Predictions of a model fitted to DFT for real and hypothetical materials:

- Li8Bi3 (C2/m): ML-r²SCAN+rVV10 total solar absorptance of an opaque surface 61.7 %